Estimated by a model fitted to DFT

Compound  System  Method  Remark  Result
tetragonal SrTiO3  complex of Sc substituting for Ti and a N interstitial  ML-predicted HSE06  shallow levels aren't counted  transition level above valence band (0/-1) 1.9 eV
quartz-type GeO2  substitutional Ag on the Ge site in the first coordination shell of K occupying one Ge site  surrogate HSE06  shallow levels aren't counted  transition level for 0/-2 relative to the VBM 2.27 eV